CdHMoO5Tl is known to have a room-temperature ML-estimated volume per atom of 15.17 Å³.

Ba₇Eu₂O₁₉Sc₆ is known to have a room-temperature ML-estimated band gap E_g of 3.91 eV.

MnCo4Pb2(ClO2)2 is known to have a room-temperature ML-estimated highest phonon frequency of 598 cm⁻¹.

CsTi2YbO6 is known to have a room-temperature ML-estimated band gap E_g of 2.83 eV.